Machine-learning estimates, not calculations

{"formula": "Ni2B(101) [I4/mcm]/Mn2Au(110) [I4/mmm] junction", "xc": "surrogate r2SCAN+rVV10", "interfacial work of separation [J/m2]": 3.28}
{"formula": "Nb2Se3(10-1) [P2_1/m]/BaAg5(11-21) [P6/mmm] junction", "xc": "surrogate r2SCAN+rVV10", "interfacial work of separation [J/m2]": 1.01}
{"formula": "Fe(100) [Im-3m]/InP(100) [F-43m] junction", "xc": "surrogate r2SCAN+rVV10", "remark": "this method failed a lab check: work of separation", "interfacial work of separation [J/m2]": 2.98}
{"formula": "NdSe(100) [Fm-3m]/ZrGe2(010) [Cmcm] junction", "xc": "surrogate r2SCAN+rVV10", "interfacial work of separation [J/m2]": 2.01}
{"formula": "AuSn4(110) [Ccce]/TlI(001) [Cmcm] junction", "xc": "surrogate r2SCAN+rVV10", "remark": "this method failed a lab check: work of separation", "interfacial work of separation [J/m2]": 0.42}
{"formula": "Na(110) on ZnO(11−20) (wurtzite structure)", "xc": "surrogate r2SCAN+rVV10", "remark": "this method failed a lab check: a work of adhesion's change between two substrates", "interfacial work of separation [J/m2]": 0.89}
{"formula": "Pm-3m TiRu(110) on Pn-3m Cu2O(110)", "xc": "surrogate r2SCAN+rVV10", "remark": "this method failed a lab check: work of separation", "interfacial work of separation [J/m2]": 3.14}
{"formula": "Ta2GaC(0001) [P6_3/mmc]/ZrTe5(021) [Cmcm] junction", "xc": "surrogate r2SCAN+rVV10", "interfacial work of separation [J/m2]": 2.32}